Estimates, from a fitted model

# ML-estimated heat of formation [eV per atom]; ML-estimated incompressibility [GPa]; ML-estimated atomic volume [Å³/atom]
Yb₃Tl | -0.34, 28, 32.9
Rb₂SeI₆ | -0.72, 14, 41.1
DyHf₃N₅ | -1.90, 210, 12.44
Y₃Si₉Au₇ | -0.42, 120, 18.01
LaS₃ | -1.66, 54, 22.6
PrSBr | -2.37, 45, 27.7
BaMg₃TiV₂S₁₁ | -1.41, 49, 20.9
SrLiB₂IO₈ | -2.14, 65, 11.74
K₃Fe₂H₆Cl₃O₆ | -1.49, 27, 14.88
Ni15Si4 | -0.39, 210, 10.77
ZrN₀.₅₀₄O₀.₀₅₆ | -1.56, 170, 15.40
Gd3BF6O3 | -3.99, 110, 12.58
NaPt | -0.26, 80, 18.13
Ga3H5 | 0.05, 15, 13.88
CuTe3 | -0.05, 37, 27.5
MnC₂N₃ | -0.03, 56, 12.69